Task: estimate the ML-DFT (r2SCAN) result for H6PoSe6 [R-3].
Answer: electron effective mass along c 0.58 mₑ

Task: estimate the ML-DFT (r2SCAN) result for BaCaMnS$_3$ [Pnma].
Answer: electron effective mass along c 1.02 mₑ

Task: estimate the ML-r²SCAN+U result for NiCoMn3O8 [R-3m].
Answer: electron effective mass along c 1.47 mₑ

Task: estimate the ML-r²SCAN+rVV10 result for EuHgGeS$_4$ [Ama2].
Answer: electron effective mass along c 0.49 mₑ

Q: What does ML-r²SCAN+U give for Na$_2$CoSi$_2$O$_6$ [Fdd2]?
A: The electron effective mass along c is 1.08 mₑ.

Q: What does ML-r²SCAN+rVV10 give for Ba2InGaS5 [Cmc21]?
A: The electron effective mass along c is 0.63 mₑ.

Q: What does ML-r²SCAN+rVV10 give for CsRbGa2Cl8 [R-3]?
A: The electron effective mass along c is 0.60 mₑ.

Task: estimate the ML-r²SCAN+U result for Ca$_4$ZrAlMo$_2$O$_{11}$ [P1].
Answer: electron effective mass along c 4.1 mₑ

Q: What does ML-r²SCAN+rVV10 give for orthorhombic RaSe₄Y₂ [Cmcm, #63]?
A: The electron effective mass along c is 0.93 mₑ.

Task: estimate the ML-DFT (r2SCAN) result for LiAl(CN2)2 [Pnna].
Answer: electron effective mass along c 1.25 mₑ

Q: What does ML-r²SCAN+rVV10 give for Li4SnTe4 [P212121]?
A: The electron effective mass along c is 1.01 mₑ.

Q: What does ML-DFT (r2SCAN) give for NaCa$_3$RhN$_6$ [R$\bar{3}$c]?
A: The electron effective mass along c is 3.1 mₑ.

Task: estimate the ML-r²SCAN+rVV10 result for Tl$_2$KAs$_2$Cl$_9$ [Cc].
Answer: electron effective mass along c 1.01 mₑ

Task: estimate the ML-r²SCAN+rVV10 result for HgZnTe$_2$ [Pmc2$_1$].
Answer: electron effective mass along c 0.067 mₑ

Task: estimate the ML-r²SCAN+rVV10 result for KNaCaPbCl6 [P212121].
Answer: electron effective mass along c 2.35 mₑ

Q: What does ML-DFT (r2SCAN) give for Cu$_{10}$Ti$_2$Sb$_4$S$_{13}$ [I$\bar{4}$2m]?
A: The electron effective mass along c is 1.47 mₑ.

Q: What does ML-DFT (r2SCAN) give for KLuCr2O8 [P-3m1]?
A: The electron effective mass along c is 8.1 mₑ.

Q: What does ML-r²SCAN+rVV10 give for Pa(O$_2$)F$_5$ [Imm2]?
A: The electron effective mass along c is 21.9 mₑ.

Task: estimate the ML-r²SCAN+U result for Ag2Mn2Mo(SeO4)3 [C2].
Answer: electron effective mass along c 7.6 mₑ

Task: estimate the ML-r²SCAN+rVV10 result for Cu2Mn3Cl8 [C2/m].
Answer: electron effective mass along c 1.30 mₑ

Q: What does ML-DFT (r2SCAN) give for orthorhombic CsReO$_4$?
A: The electron effective mass along c is 7.5 mₑ.

Task: estimate the ML-r²SCAN+rVV10 result for Sr$_4$P$_2$O [I4/mmm].
Answer: electron effective mass along c 0.81 mₑ

Q: What does ML-DFT (r2SCAN) give for TlAgSO$_4$ [I$\bar{4}$]?
A: The electron effective mass along c is 1.20 mₑ.

Task: estimate the ML-DFT (r2SCAN) result for Rb$_3$LaBi$_2$O$_6$ [P$\bar{3}$m1].
Answer: electron effective mass along c 2.56 mₑ

Q: What does ML-r²SCAN+rVV10 give for MgAt$_2$ [I$\bar{4}$2d]?
A: The electron effective mass along c is 0.238 mₑ.

Q: What does ML-DFT (r2SCAN) give for SrCaSc$_2$O$_5$ [P2$_1$]?
A: The electron effective mass along c is 1.12 mₑ.

Task: estimate the ML-r²SCAN+U result for EuPaO$_4$ [Cmm2].
Answer: electron effective mass along c 12.7 mₑ

Task: estimate the ML-r²SCAN+rVV10 result for H$_2$ICl [Cmcm].
Answer: electron effective mass along c 0.43 mₑ

Q: What does ML-DFT (r2SCAN) give for LaAl3Se3 [P63/mmc]?
A: The electron effective mass along c is 0.91 mₑ.

Task: estimate the ML-r²SCAN+rVV10 result for C5H11NO2S [P-3m1].
Answer: electron effective mass along c 2.25 mₑ

Task: estimate the ML-DFT (r2SCAN) result for PbTeO$_3$ [R$\bar{3}$c].
Answer: electron effective mass along c 0.64 mₑ

Task: estimate the ML-DFT (r2SCAN) result for Na$_3$Hf$_2$NpN$_6$ [C2/m].
Answer: electron effective mass along c 17.3 mₑ